Estimates, from a fitted model

ML-estimated thermal conductivity [W/(m K)]
Cu2Se2Sr: 1.29
CaH4Se0.03S0.97O6: 1.21
SnEu0.2Pb0.8S2: 0.50
NaFeSb: 4.21
CoWS: 4.19
SrCS3: 1.01
BaCaAg2S2F2 (P4mm): 1.09
Cu3NbS3.82Se0.18: 3.54
NaY0.98Er0.02F4: 4.56
CuGe0.94Hf0.06N2Yb0.02Te0.03: 9.9
CsLu(SO4)2: 1.96
Bi2W2O7: 3.05
MnCl (manganese monochloride): 2.65
KGdTm2Mo3O14: 2.84
KYbO2: 4.29
Cs4CaPb3Se9 (R3): 0.329